Within ML-DFT (r2SCAN), triclinic Ag2ZnSnSeS3 [#1] is found to have a static relative permittivity of 9.9. CaV4S8 [Cm] was studied in ML-r2SCAN+U and HSE06, where its static relative permittivity equals 18.0. monoclinic Cs4CuMo3O12 [#9] was studied in ML-r2SCAN+U, with HSE06's ε∞, where its static relative permittivity equals 7.6. orthorhombic AsC4N3 [#46] was studied in ML-r2SCAN and r2SCAN+rVV10, where its static relative permittivity equals 4.04. Within ML-r2SCAN+U and HSE06, orthorhombic YPO4 [#65] is found to have a static relative permittivity of 16.3. Within ML-r2SCAN+rVV10 and HSE06, monoclinic Na2ZnSe3O9 [#8] is found to have a static relative permittivity of 7.5. Within ML-r2SCAN+U and HSE06, Mg4W2O9 [C2/c] is found to have a static relative permittivity of 13.3. triclinic CaW4O12 [#1] was studied in ML-r2SCAN+U and HSE06, where its static relative permittivity equals 44.7. trigonal Y2O2Se [#164] was studied in ML-r2SCAN and HSE06, where its static relative permittivity equals 12.8. orthorhombic AuSbS2 [#62] was studied in ML-r2SCAN and r2SCAN+rVV10, where its static relative permittivity equals 24.6. Ba2MnF7 [Cc] was studied in ML-r2SCAN+U and HSE06, where its static relative permittivity equals 10.1. Within ML-DFT (r2SCAN), monoclinic LaScGeO5 [#15] is found to have a static relative permittivity of 19.2. monoclinic Ni8Rh15TiO32 [#8] was studied in ML-r2SCAN+U and HSE06, where its static relative permittivity equals 10.7. Within ML-DFT (r2SCAN), orthorhombic K2CdCl4 [#55] is found to have a static relative permittivity of 6.7. Within ML-DFT (r2SCAN), monoclinic Mg7Al2Cd7Te3O14 [#4] is found to have a static relative permittivity of 9.3. Within ML-r2SCAN and r2SCAN+rVV10, ScSnI4Cl [P63] is found to have a static relative permittivity of 13.1. hexagonal Y3ZnPPbO5 [#186] was studied in ML-PBEsol+U, where its static relative permittivity equals 25.8. monoclinic Be3(BO3)(OH)2F [#11] was studied in ML-r2SCAN+rVV10, where its static relative permittivity equals 4.98. orthorhombic Sc2MgGeO6 [#29] was studied in ML-hybrid DFT (HSE06), where its static relative permittivity equals 14.3. monoclinic Sr2Si2O7 [#8] was studied in ML-DFT (r2SCAN), where its static relative permittivity equals 7.3. Within ML-r2SCAN and HSE06, hexagonal Rb2GdHoO4 [#176] is found to have a static relative permittivity of 13.9. Within ML-DFT (r2SCAN), monoclinic Li4GdSbO6 [#5] is found to have a static relative permittivity of 17.9. monoclinic MnHfO4 [#14] was studied in ML-r2SCAN+U and HSE06, where its static relative permittivity equals 26.0. Hf2ZrS6 [P42/nmc] was studied in ML-hybrid DFT (HSE06), where its static relative permittivity equals 31.1. monoclinic Mg2Cd4W3Se10O5 [#14] was studied in ML-hybrid DFT (HSE06), where its static relative permittivity equals 8.9. orthorhombic Ca2ZrO4 [#42] was studied in ML-DFT (r2SCAN), where its static relative permittivity equals 21.0. orthorhombic RbB4CN3 [#51] was studied in ML-DFT (r2SCAN), where its static relative permittivity equals 7.7. Within ML-DFT (r2SCAN), hexagonal LuAlO3 [#185] is found to have a static relative permittivity of 11.2. orthorhombic Mg3WN4 [#31] was studied in ML-DFT (r2SCAN), where its static relative permittivity equals 8.8. tetragonal InGa2AlSb4 [#111] was studied in ML-r2SCAN and r2SCAN+rVV10, where its static relative permittivity equals 15.3. Within ML-r2SCAN+U+rVV10 and HSE06, monoclinic Mn(HSeO3)2·2H2O [#14] is found to have a static relative permittivity of 6.04. Within ML-hybrid DFT (HSE06), triclinic GdB3O6 [#2] is found to have a static relative permittivity of 7.4.